Estimates, from a fitted model

compound | ML-estimated bulk modulus B [gigapascals]
Al5Hf2 = 110
rubidium phosphide (Rb3P) (P63/mcm, No. 193) = 14
K2HClO = 20
VCo = 200
HfLaNbTi = 70
Ti0.65Ce0.35O2 = 150
Nd0.6VBi0.4O4 = 110
F23O6PPt3V = 17
YC0.3O0.7I = 33
K2Ba(GeO3)2 = 51
SrY6 (Fddd, No. 70) = 33
lead chlorobromide (PbBrCl) = 30
AuBMo = 240
Ni0.96Mo0.04 = 200
Li2.85Cu0.15P = 36
DySn5Rh = 79